amorphous Te63Sc31Ti6 oxide by ML-DFT (r2SCAN) (remark: a learned potential made the glass) → formation energy per atom (ΔEf) -2.06 eV/atom
PbY₄Ti₃O₁₄ in R-3m, rhombohedral by ML-DFT (r2SCAN) → modulus of rigidity (G) 97 GPa
CaPdSb₂ in P4/mmm, tetragonal by ML-DFT (r2SCAN) → predicted electronic band gap 0.00 eV
HfGa(110) surface in P4/mmm, tetragonal by ML-DFT (r2SCAN) → workfunction 3.97 eV